Properties predicted by machine learning for possibly hypothetical materials (not simulated directly)

RbO (001) grown on Ga2AsP (100) [zincblende (110)] by ML-r2SCAN+rVV10 (remark: this method failed a lab check) → work of separation (WoS) 0.33 J/m^2
single-layer HfSe2/Ni (100) interface by ML-r2SCAN+rVV10 → rigid work of separation 1.34 J/m^2
Hf1 P1 Sb1 Zr1 (P-3m1, trigonal) by ML-r2SCAN → shear modulus 73 GPa
SnHg2Ge6S9 (P3m1), at 300 K by ML-r2SCAN+rVV10 → lattice thermal conductivity κl in the absence of isotopic disorder 1.12 W/(m·K)
Co2Al9 (001) on monoclinic ZrO2 (111) by ML-r2SCAN+rVV10 with HSE06 band edges (remark: this method failed a lab check) → electron injection barrier 0.84 eV
SiGe (100)/Y3Si5 interface by ML-r2SCAN → interface energy 0.73 J/m^2
O7 Sn3 Tl2 (P-1, triclinic) by ML-r2SCAN → enthalpy of formation -1.57 eV atom⁻¹
interface between Ba (110) and MgGa2O4 (001) (spinel type) by ML-r2SCAN+rVV10 with HSE06 band edges → electron injection barrier 0.24 eV
GaNb2C2 (C2/c), (10-1) surface by ML-BEEF-vdW, on RPBE's structures → E_ads(H) from BEEF-vdW -0.31 eV
junction between In0.25Ga0.75As0.1875Sb0.8125 and MgSe1−xTex (x = 0.375) (substrate: InAs(001)) by ML-HSE06+SOC (remark: this method failed a lab check) → electron barrier from In0.25Ga0.75As0.1875Sb0.8125 into MgSe0.625Te0.375 0.76 eV
Fm-3m MgO(100) on P-6m2 MoP(0001) by ML-r2SCAN+rVV10 (remark: this method failed a lab check) → work of separation (WoS) 1.52 J/m^2
diamond (100)/TaAl3 interface by ML-r2SCAN → interface energy 4.02 J/m^2
Nb2V4Cr3O16 (Cm) by ML-r2SCAN+U → effective mass of holes 8.9 m_0
Ce1 Te1 (Pnma, orthorhombic) by ML-r2SCAN+rVV10 → bulk modulus B0 50.9 GPa
interface between Ni (111) and TiAl-terminated Ti3AlN (001) (antiperovskite type) by ML-r2SCAN+rVV10 (remark: this method failed a lab check) → interfacial cleavage energy 4.19 J/m^2
Cs3Ge9(NH3)2 (P21/c), Ni on H's site by ML-HSE06 (remark: further charges may be stable) → (+/0) charge transition level above the VBM 0.15 eV
Fe1 Ga2 Te4 (I-4, tetragonal) by ML-r2SCAN → enthalpy of formation -0.30 eV atom⁻¹
Ti1 Y8 (I4/mmm, tetragonal) by ML-r2SCAN → bulk modulus B0 39.9 GPa
Ba2 Pd2 Sn1 (C2/c, monoclinic) by ML-r2SCAN → estimated energy gap 0.00 eV
Ag2 Ni1 Ru1 Si4 (P4/mmm, tetragonal) by ML-r2SCAN → enthalpy of formation -0.09 eV atom⁻¹
Si (111)/TiTe interface, with segregated Pd by ML-r2SCAN → interface energy 0.07 J/m^2
amorphous Se53Al37Ga10 by ML-r2SCAN+rVV10 (remark: a learned potential made the glass) → per-atom formation energy -0.78 eV atom⁻¹
Co3 Mn3 O16 V4 (P-1, triclinic) by ML-r2SCAN+U+rVV10 → estimated energy gap 1.45 eV
O6 Rb1 Re2 (170) surface (Cmmm, orthorhombic) by ML-r2SCAN → WF 4.38 eV